Calculated results with some random noise added

{"compound": "o-HfO₂", "space_group": "Pca2₁, no. 29", "system": "La_Hf-Zr_Hf", "method": "approximate DFT-HSE06", "remark": "the host may rearrange around La_Hf–Zr_Hf(+1)", "(1+/0) charge transition level above the VBM [eV]": 0.71}